{"compound": "Si0.15625Ge0.84375/Si0.875Ge0.125 on Ge(001)", "method": "ML-HSE06+SOC", "remark": "this method failed a lab check", "valence-band offset (first layer minus the second layer) [eV]": 0.35}
{"compound": "GaAs0.125Sb0.875–AlAs0.25Sb0.75 heterointerface, coherently strained to (001)-oriented GaSb", "method": "ML-HSE06+SOC", "remark": "this method failed a lab check", "valence-band offset (first layer minus the second layer) [eV]": 0.51}
{"compound": "InP/In0.75Ga0.25As on GaAs(110)", "method": "ML-HSE06+SOC", "remark": "this method failed a lab check", "valence-band offset (first layer minus the second layer) [eV]": -0.55}
{"compound": "AlAs0.3125Sb0.6875–indium phosphide heterointerface, coherently strained to (001)-oriented InP", "method": "ML-HSE06+SOC", "remark": "this method failed a lab check", "valence-band offset (first layer minus the second layer) [eV]": 0.67}
{"compound": "In0.4375Ga0.5625As–AlAs0.6875Sb0.3125 heterointerface, coherently strained to (001)-oriented InP", "method": "ML-HSE06+SOC", "remark": "this method failed a lab check", "valence-band offset (first layer minus the second layer) [eV]": 0.14}
{"compound": "Al0.6875Ga0.3125As–Al0.375Ga0.625As heterointerface, coherently strained to (001)-oriented GaAs", "method": "ML-HSE06+SOC", "remark": "this method failed a lab check", "valence-band offset (first layer minus the second layer) [eV]": -0.18}
{"compound": "Al0.8125Ga0.1875As0.5625P0.4375–AlAs0.75P0.25 heterointerface, coherently strained to (001)-oriented GaAs", "method": "ML-HSE06+SOC", "remark": "this method failed a lab check", "valence-band offset (first layer minus the second layer) [eV]": 0.05}
{"compound": "GaAs0.875P0.125–In0.8125Ga0.1875As0.0625P0.9375 heterointerface, coherently strained to (001)-oriented GaAs", "method": "ML-HSE06+SOC", "remark": "this method failed a lab check", "valence-band offset (first layer minus the second layer) [eV]": 0.26}
{"compound": "In0.5Al0.5As0.75Sb0.25–GaAs0.3125Sb0.6875 heterointerface, coherently strained to (001)-oriented InAs0.4375P0.5625", "method": "ML-HSE06+SOC", "remark": "this method failed a lab check", "valence-band offset (first layer minus the second layer) [eV]": -0.50}
{"compound": "In0.75Al0.25As0.1875P0.8125–Zn0.5625Cd0.1875Mg0.25Se heterointerface, coherently strained to (001)-oriented InP", "method": "ML-HSE06+SOC", "remark": "this method failed a lab check", "valence-band offset (first layer minus the second layer) [eV]": 0.58}
{"compound": "Cd0.25Mg0.75S0.4375Se0.5625/In0.1875Ga0.8125As on In0.1875Al0.8125As(001)", "method": "ML-HSE06+SOC", "remark": "this method failed a lab check", "valence-band offset (first layer minus the second layer) [eV]": -1.72}
{"compound": "Al0.375Ga0.625P0.5Sb0.5–indium phosphide heterointerface, coherently strained to (110)-oriented InP", "method": "ML-HSE06+SOC", "remark": "this method failed a lab check", "valence-band offset (first layer minus the second layer) [eV]": 0.60}
{"compound": "In0.8125Al0.1875P–In0.4375Al0.5625As heterointerface, coherently strained to (001)-oriented InP", "method": "ML-HSE06+SOC", "remark": "this method failed a lab check", "valence-band offset (first layer minus the second layer) [eV]": -0.21}
{"compound": "Ge/Si0.15625Ge0.84375 on GaAs(001)", "method": "ML-HSE06+SOC", "remark": "this method failed a lab check", "valence-band offset (first layer minus the second layer) [eV]": 0.12}
{"compound": "silicon–Al0.4375Ga0.5625As0.5Sb0.5 heterointerface, coherently strained to (001)-oriented Ge", "method": "ML-HSE06+SOC", "remark": "this method failed a lab check", "valence-band offset (first layer minus the second layer) [eV]": -0.47}
{"compound": "Al0.75Ga0.25P–In0.3125Al0.6875As0.375P0.625 heterointerface, coherently strained to (001)-oriented GaP", "method": "ML-HSE06+SOC", "remark": "this method failed a lab check", "valence-band offset (first layer minus the second layer) [eV]": -0.50}
{"compound": "MgSe/Al0.8125Ga0.1875Sb on GaSb(001)", "method": "ML-HSE06+SOC", "remark": "this method failed a lab check", "valence-band offset (first layer minus the second layer) [eV]": -2.13}
{"compound": "aluminum nitride–In0.25Al0.6875Ga0.0625N heterointerface, coherently strained to (0001)-oriented GaN", "method": "ML-HSE06+SOC", "remark": "this method failed a lab check", "valence-band offset (first layer minus the second layer) [eV]": -0.37}
{"compound": "CdS0.875Se0.125/CdSe on InAs0.75P0.25(110)", "method": "ML-HSE06+SOC", "remark": "this method failed a lab check", "valence-band offset (first layer minus the second layer) [eV]": -0.42}
{"compound": "GaAs0.25Sb0.75/In0.5Al0.0625Ga0.4375As on GaSb(001)", "method": "ML-HSE06+SOC", "remark": "this method failed a lab check", "valence-band offset (first layer minus the second layer) [eV]": 0.38}
{"compound": "In0.5Ga0.5As–GaAs0.3125Sb0.6875 heterointerface, coherently strained to (001)-oriented AlAs0.1875Sb0.8125", "method": "ML-HSE06+SOC", "remark": "this method failed a lab check", "valence-band offset (first layer minus the second layer) [eV]": -0.35}
{"compound": "In0.0625Al0.9375N–In0.0625Al0.625Ga0.3125N heterointerface, coherently strained to (10−10)-oriented In0.125Al0.875N", "method": "ML-HSE06+SOC", "remark": "this method failed a lab check", "valence-band offset (first layer minus the second layer) [eV]": -0.30}
{"compound": "Al0.5Ga0.5N/Mg0.1875Zn0.8125O on In0.1875Ga0.8125N(0001)", "method": "ML-HSE06+SOC", "remark": "this method failed a lab check", "valence-band offset (first layer minus the second layer) [eV]": -0.07}
{"compound": "gallium phosphide–gallium arsenide heterointerface, coherently strained to (001)-oriented GaAs", "method": "ML-HSE06+SOC", "remark": "this method failed a lab check", "valence-band offset (first layer minus the second layer) [eV]": -0.28}